Task: estimate the ML-r2SCAN with hybrid band edges result for GaN covered by Sc0.6Mg0.4O0.79N0.34 (remark: a learned potential made the glass; this method failed a lab check).
Answer: electron injection barrier 0.98 eV